- Pt5Ga3/Si(111): ML-r²SCAN interfacial energy -0.4 J/m2
- LaIr5 on diamond(110): ML-r²SCAN interfacial energy 3.7 J/m2
- HfC/ZnO(000-1): ML-r²SCAN interfacial energy -3.6 J/m2
- Zr5Si3 on c-BN(001): ML-r²SCAN interfacial energy 3.4 J/m2
- PdCoO2/AlGaN2(000-1): ML-r²SCAN interfacial energy -2.6 J/m2
- VAu2 on AlAs(001): ML-r²SCAN interfacial energy 0.7 J/m2
- Ti3Ga/InGaP2(001): ML-r²SCAN interfacial energy -0.5 J/m2
- YIn3/AlP(001): ML-r²SCAN interfacial energy 0.5 J/m2
- PtGe/ZnSe(110): ML-r²SCAN interfacial energy 1.1 J/m2
- YB2 on CdZnTe2(110): ML-r²SCAN interfacial energy 0.5 J/m2
- Ir2Si/O-terminated diamond(100): ML-r²SCAN interfacial energy -1.1 J/m2
- MgGa2 on 3C-SiC(001): ML-r²SCAN interfacial energy 1.7 J/m2
- MoB/Ga2AsP(110): ML-r²SCAN interfacial energy 1.7 J/m2
- Gd on Cd2SeTe(001): ML-r²SCAN interfacial energy -2.9 J/m2
- Lu3Si5/H-terminated diamond(100): ML-r²SCAN interfacial energy 1.6 J/m2
- HfNi2Si2/Ge(100): ML-r²SCAN interfacial energy 1.2 J/m2
- ZrCu5/O-terminated diamond(111): ML-r²SCAN interfacial energy -4.4 J/m2
- Hf5Si3/3C-SiC(100): ML-r²SCAN interfacial energy 1.9 J/m2
- NbAl3 on Si(110): ML-r²SCAN interfacial energy 1.2 J/m2
- NbC/CdSe(000-1): ML-r²SCAN interfacial energy 0.3 J/m2
- ZrNi3/CdZnTe2(110): ML-r²SCAN interfacial energy 0.9 J/m2
- C49-TiSi2/CdS(0001): ML-r²SCAN interfacial energy -0.1 J/m2
- LaRh3/diamond(100): ML-r²SCAN interfacial energy 3.8 J/m2
- PdSn/InGaAs2(110): ML-r²SCAN interfacial energy 0.7 J/m2